Estimated by a model fitted to DFT

ML-r2SCAN+rVV10 run on Ag (111) deposited on cubic C (110) (remark: this method failed a lab check: work of separation) finished: work of separation = 1.7 J/m²
ML-r2SCAN+rVV10 run on I4/mmm HfH2(112) on P63/mmc Ti2AlN(10-10) finished: work of separation = 1.6 J/m²